Estimates for ideal, clean interfaces

Task: estimate the surrogate r2SCAN+rVV10 result for F-43m GaP(110) on P-3m1 CaMg2As2(0001).
Answer: work of separation 0.78 J/m^2

Q: What does surrogate r2SCAN+rVV10 give for a TaMoN(001) (P4/nmm)/ScPdSb(110) (F-43m) stack (remark: this method failed a lab check: work of separation)?
A: The work of separation is 1.64 J/m^2.

Q: What does surrogate r2SCAN+rVV10 give for a Lu(10-10) (P6_3/mmc)/Co(100) (Fm-3m) stack?
A: The work of separation is 3.67 J/m^2.

Q: What does surrogate r2SCAN+rVV10 give for a LaZn(100) (Pm-3m)/NbN(100) (Fm-3m) stack?
A: The work of separation is 2.04 J/m^2.

Q: What does surrogate r2SCAN+rVV10 give for a Po(100) (Pm-3m)/Mo3Ge(100) (Pm-3n) stack?
A: The work of separation is 2.4 J/m^2.

Q: What does surrogate r2SCAN+rVV10 give for a Hf(10-10) (P6_3/mmc)/Co2MnSi(111) (Fm-3m) stack?
A: The work of separation is 4.6 J/m^2.

Task: estimate the surrogate r2SCAN+rVV10 result for Cmcm ZrSi2(021) on Fd-3m Ge(110) (remark: this method failed a lab check: work of separation).
Answer: work of separation 1.83 J/m^2

Task: estimate the surrogate r2SCAN+rVV10 result for P63/mmc Ta2GaC(0001) on P63/mmc Ti3Al(10-10).
Answer: work of separation 4.68 J/m^2

Q: What does surrogate r2SCAN+rVV10 give for a BaWO4(001) (I4_1/a)/KH(100) (Fm-3m) stack?
A: The work of separation is 0.44 J/m^2.

Q: What does surrogate r2SCAN+rVV10 give for a NiGe(001) (Pnma)/IrF3(01-12) (R-3c) stack (remark: this method failed a lab check: work of separation)?
A: The work of separation is 2.26 J/m^2.

Q: What does surrogate r2SCAN+rVV10 give for a ZrS2(0001) (P-3m1)/Sr3GaN3(0001) (P6_3/m) stack?
A: The work of separation is 0.57 J/m^2.

Task: estimate the surrogate r2SCAN+rVV10 result for a Nb6C5(110) (C2/m)/NiS(11-20) (R3m) stack.
Answer: work of separation 2.76 J/m^2

Task: estimate the surrogate r2SCAN+rVV10 result for a Sc3InN(100) (Pm-3m)/SrCaSn(100) (Pnma) stack (remark: this method failed a lab check: work of separation).
Answer: work of separation 0.96 J/m^2

Task: estimate the surrogate r2SCAN+rVV10 result for a BAs(111)A (F-43m)/Ca2SnO4(010) (Pbam) stack.
Answer: work of separation 2.91 J/m^2

Task: estimate the surrogate r2SCAN+rVV10 result for a VIr3(100) (Pm-3m)/Ca2PI(10-14) (R-3m) stack (remark: this method failed a lab check: work of separation).
Answer: work of separation 2.1 J/m^2

Task: estimate the surrogate r2SCAN+rVV10 result for a Tc(10-11) (P6_3/mmc)/Cu(100) (Fm-3m) stack.
Answer: work of separation 4.28 J/m^2

Task: estimate the surrogate r2SCAN+rVV10 result for a NbN(10-10) (P-6m2)/Fe3O4(110) (Fd-3m) stack.
Answer: work of separation 1.87 J/m^2

Q: What does surrogate r2SCAN+rVV10 give for a NdMg2(100) (Fd-3m)/HoTe(100) (Fm-3m) stack?
A: The work of separation is 1.33 J/m^2.

Task: estimate the surrogate r2SCAN+rVV10 result for a MgO(100) (Fm-3m)/Ca3SnO(100) (Pm-3m) stack.
Answer: work of separation 0.44 J/m^2

Q: What does surrogate r2SCAN+rVV10 give for a ZnGa2S4(100) (I-4)/ZnSnF6(01-12) (R-3) stack?
A: The work of separation is 0.31 J/m^2.

Task: estimate the surrogate r2SCAN+rVV10 result for a Ti2AlN(0001) (P6_3/mmc)/Pd13Te3(111) (Fd-3m) stack.
Answer: work of separation 4.38 J/m^2

Task: estimate the surrogate r2SCAN+rVV10 result for P63mc CdBr2(0001) [4H polytype] on Imma Ca3GeO(110).
Answer: work of separation 0.57 J/m^2

Task: estimate the surrogate r2SCAN+rVV10 result for a Nb3Te4(10-10) (P6_3/m)/Cu3TaSe4(100) (P-43m) stack (remark: this method failed a lab check: work of separation).
Answer: work of separation 0.85 J/m^2

Q: What does surrogate r2SCAN+rVV10 give for a Cd(0001) (P6_3/mmc)/V3Sb(111) (Pm-3n) stack?
A: The work of separation is 2.21 J/m^2.

Task: estimate the surrogate r2SCAN+rVV10 result for Fm-3m ZrC(100) on Immm Rb2PtS2(001) (remark: this method failed a lab check: work of separation).
Answer: work of separation 0.38 J/m^2

Q: What does surrogate r2SCAN+rVV10 give for P-3m1 PtTe2(0001) on Fm-3m Cs2ZrCl6(111) (remark: this method failed a lab check: work of separation)?
A: The work of separation is 0.24 J/m^2.

Q: What does surrogate r2SCAN+rVV10 give for a Ba2Nb5O9(001) (P4/mmm)/LuRh2(100) (Fd-3m) stack?
A: The work of separation is 2.05 J/m^2.

Task: estimate the surrogate r2SCAN+rVV10 result for P6/mmm YCu5(10-10) on I41md NbAs(103).
Answer: work of separation 2.46 J/m^2

Q: What does surrogate r2SCAN+rVV10 give for a Co(111) (Fm-3m)/CoPt(001) (P4/mmm) stack?
A: The work of separation is 4.79 J/m^2.

Task: estimate the surrogate r2SCAN+rVV10 result for a Nb3Ge(100) (Pm-3n)/LuMg(100) (Pm-3m) stack.
Answer: work of separation 3.38 J/m^2

Task: estimate the surrogate r2SCAN+rVV10 result for a Sn(101) (I4_1/amd)/ZrC(100) (Fm-3m) stack.
Answer: work of separation 1.81 J/m^2

Q: What does surrogate r2SCAN+rVV10 give for Fm-3m Al(100) on Amm2 KNbO3(010) (remark: this method failed a lab check: work of separation)?
A: The work of separation is 1.02 J/m^2.